These calculated values have been blurred a little, so none is exact.

Note that the approximate r²SCAN impurity-vacancy binding energy (positive for attraction) for vacancy-mediated vanadium diffusion on the Ti sublattice in titanium (P6_3/mmc, no. 194, hcp) (remark: The search reached its limit of time before it had tried every likely hop, so a lower path is likelier than usual) is 0.05 eV.
The approximate r²SCAN prediction for the impurity-vacancy binding energy (positive for attraction) of migration of the Mo(Au)–V(Au) pair in gold (Fm-3m, no. 225, fcc) is 0.03 eV.
The impurity-vacancy binding energy (positive for attraction) for migration of the Pt(Ir)–V(Ir) pair in iridium (Fm-3m, no. 225, fcc), according to approximate r²SCAN, is about 0.20 eV.
The approximate r²SCAN prediction for the impurity-vacancy binding energy (positive for attraction) of Au migration by the vacancy mechanism in Ni (Fm-3m, fcc, on Ni's site, paired with a vacancy of Ni) is about 0.28 eV.
For migration of the Ti(Au)–V(Au) pair in gold (Fm-3m, no. 225, fcc), approximate r²SCAN gives the impurity-vacancy binding energy (positive for attraction) as 0.15 eV.
With the approximate r²SCAN functional, the impurity-vacancy binding energy (positive for attraction) for migration of the Ga(Nb)–V(Nb) pair in niobium (Im-3m, no. 229, bcc) works out to about 0.37 eV.
Estimated impurity-vacancy binding energy (positive for attraction) for migration of the Cu(Ru)–V(Ru) pair in ruthenium (P6_3/mmc, no. 194, hcp) (approximate r²SCAN): 0.12 eV.
At the approximate r²SCAN level, the impurity-vacancy binding energy (positive for attraction) for migration of the Cr(Ir)–V(Ir) pair in iridium (Fm-3m, no. 225, fcc) is about -0.13 eV.
Approximate r²SCAN | migration of the Ti(W)–V(W) pair in tungsten (Im-3m, no. 229, bcc) | impurity-vacancy binding energy (positive for attraction) | -0.07 eV
Entry for migration of the Al(Pt)–V(Pt) pair in platinum (Fm-3m, no. 225, fcc): approximate r²SCAN impurity-vacancy binding energy (positive for attraction) = about 0.0 eV.
The short answer is that the approximate r²SCAN impurity-vacancy binding energy (positive for attraction) for migration of the Pd(Ti)–V(Ti) pair in titanium (P6_3/mmc, no. 194, hcp) is about 0.1 eV.
When migration of the Ru(Ta)–V(Ta) pair in tantalum (Im-3m, no. 229, bcc) is treated with approximate r²SCAN, the impurity-vacancy binding energy (positive for attraction) is 0.26 eV.
